Calculated results with some random noise added

* 3C-SiC [F-43m], Al_Si-V_Si pair: approximate HSE06 (remark: Al_Si–v_Si(-1) can rearrange into a lower defect; Al_Si–v_Si can rearrange into a lower defect) transition level above valence band (-1/-2) 1.78 eV